# Neural-network predictions for real and hypothetical materials

According to ML-r2SCAN+rVV10, the (001) facet of orthorhombic BaSrZnS$_3$ (Pnma) has an ionization energy of 3.82 eV. At the ML-r2SCAN+rVV10 level, the (101) surface of CaCd4S5 (I-4) shows an ionization energy of 6.16 eV. According to ML-r2SCAN+rVV10, the (0001) facet of rhombohedral CsTmS$_2$ (R-3m) (remark: 4f levels left out) has an ionization energy of 1.74 eV. At the ML-DFT-r2SCAN level, the (100) surface of K3NpSc2Tl2S9 (Pna21) shows an ionization energy of 4.53 eV. According to ML-DFT-r2SCAN, the (11-20) facet of rhombohedral ordered CdTe$_{0.25}$S$_{0.75}$ (R3m) has an ionization energy of 5.60 eV. At the ML-r2SCAN+U+rVV10 level, the (10-10) facet of trigonal Cu$_3$Nb$_2$O$_8$ (P3$_2$21) shows an ionization energy of 7.18 eV. According to ML-DFT-r2SCAN, the (24-1) facet of monoclinic Cu$_2$Ti$_2$O$_5$ (P2) has an ionization energy of 5.39 eV. At the ML-r2SCAN+rVV10 level, the (20-21) facet of trigonal Sr$_4$Cd$_2$As$_2$Se$_3$ (P-3m1) shows an ionization energy of 3.82 eV. According to ML-r2SCAN+rVV10, the (100) facet of orthorhombic NaHg$_2$ScZr$_2$S$_8$ (P222$_1$) has an ionization energy of 5.77 eV. At the ML-r2SCAN+rVV10 level, the (001) facet of monoclinic Al$_4$(Ge$_2$S$_6$)$_3$ (C2) shows an ionization energy of 6.41 eV. According to ML-DFT-r2SCAN, the (110) surface of Na2BeSnSe4 (C2/c) has an ionization energy of 5.16 eV. At the ML-r2SCAN+U level, the (110) facet of tetragonal CuNiO$_2$ (P4/mmm) shows an ionization energy of 5.09 eV. According to ML-DFT-r2SCAN, the (010) facet of orthorhombic LaYSc$_2$O$_6$ (Pmc2$_1$) has an ionization energy of 5.57 eV. According to ML-r2SCAN+rVV10, the (100) facet of orthorhombic SiAuF$_7$ (Pmn2$_1$) has an ionization energy of 9.74 eV. According to ML-DFT-r2SCAN, the (100) surface of AlSbO4 (Cmmm) has an ionization energy of 7.84 eV. According to ML-DFT-r2SCAN, the (121) facet of tetragonal Ca$_4$PdO$_2$(O$_2$)$_4$ (I4/m) has an ionization energy of 5.39 eV. At the ML-DFT-r2SCAN level, the (01-18) surface of SrNi4O8 (R-3m) shows an ionization energy of 5.19 eV. According to ML-DFT-r2SCAN, the (210) facet of orthorhombic ordered CuBSe$_{1.5}$Te$_{0.5}$ (Pmn2$_1$) has an ionization energy of 5.05 eV. According to ML-DFT-r2SCAN, the (021) surface of Ra3CdS4 (Cmmm) has an ionization energy of 4.30 eV. At the ML-DFT-r2SCAN level, the (11-20) facet of rhombohedral K$_3$AsSe$_3$S (R3c) shows an ionization energy of 4.08 eV. According to ML-DFT-r2SCAN, the (0001) surface of Sr3InN3 (P63/m) has an ionization energy of 3.74 eV. At the ML-r2SCAN+rVV10 level, the (22-1) facet of monoclinic CuBS$_2$ (Cc) shows an ionization energy of 5.37 eV. According to ML-DFT-r2SCAN, the (103) surface of Na4RuO5 (Immm) has an ionization energy of 3.80 eV. According to ML-r2SCAN+rVV10, the (001) facet of monoclinic CsPdPa$_2$O$_3$N$_3$ (C2/m) has an ionization energy of 2.14 eV. According to ML-DFT-r2SCAN, the (101) facet of olivine Mn$_2$GeS$_4$ has an ionization energy of 5.33 eV. According to ML-DFT-r2SCAN, the (010) facet of triclinic YScTe$_3$Se (P-1) has an ionization energy of 5.30 eV. At the ML-r2SCAN+rVV10 level, the (10-11) facet of rhombohedral RhF$_3$ (rhodium(III) fluoride) (R-3) shows an ionization energy of 6.92 eV. According to ML-DFT-r2SCAN, the (102) surface of Sc3In3B9RhO24 (P2/m) has an ionization energy of 5.97 eV. At the ML-r2SCAN+rVV10 level, the (001) facet of tetragonal CdAl$_4$P$_4$Se (I-4) shows an ionization energy of 5.63 eV. At the ML-r2SCAN+D4 level, the (310) facet of tetragonal Ti$_7$SiN$_8$O$_4$ (I-4) shows an ionization energy of 5.68 eV. According to ML-r2SCAN+rVV10, the (010) facet of monoclinic Sc$_5$B$_3$Te$_4$S$_8$ (P2$_1$/c) has an ionization energy of 5.64 eV. According to ML-DFT-r2SCAN, the (311) surface of ThGeW6Se9 (Pmma) has an ionization energy of 4.70 eV.